## BL AlGeI
ML-r²SCAN+rVV10 results
remark: this method failed a lab check
work of adhesion (W_ad): 0.22 J/m2

## trigonal SiO₂(01-11) deposited on orthorhombic CaBr₂(010), fit 2
ML-r²SCAN+rVV10 with HSE06 band edges results
valence band lineup (SiO₂ measured from CaBr₂): -2.1 eV

## Ba2 Hg3 O14 Rh7 in C2/m
ML-DFT-r2SCAN results
free-carrier plasma frequency: 1.1 eV

## Fe1 Ta2 Te6 in C2/m, (20-3) surface
ML-r²SCAN+rVV10 results
surface energy per unit area: 0.2 J/m2

## S5I2O18 in C2/c, interstitial I
ML-r²SCAN with HSE06 band edges results
remark: further charges may be stable
(+1/0) CTL above the VBM: 2.1 eV

## C3 Mo4 S6 W2 in I-4
ML-r²SCAN+rVV10 results
free-carrier plasma frequency: 1.6 eV

## As3 Sb1 Si2 Zn2 in C2, P on the Si site
ML-DD-RSH-CAM results
remark: further charges may be stable
(+1/0) CTL above the VBM: 1.1 eV

## Al1 Ca8 Cu3 Pt2 Zn2 in R3m
ML-DFT-r2SCAN results
rigidity modulus: 17 GPa

## zircon-type HfSiO₄(100)/trigonal Ag₂BaS₂(0001)
ML-r²SCAN+rVV10 results
remark: this method failed a lab check
ideal work of separation (W_sep): 0.5 J/m2

## Be2SnGeAs4 in I-4, Y on Be's site
ML-DFT-HSE06 results
remark: further charges may be stable
acceptor ionization energy (0/-1): 1.3 eV

## BL ScSeBr
ML-r²SCAN+rVV10 results
remark: this method failed a lab check
work of adhesion (W_ad): 0.22 J/m2

## Pd2B on 6H-SiC(0001)
ML-r²SCAN with HSE06 band edges results
remark: this method failed a lab check
electron barrier height: 1.3 eV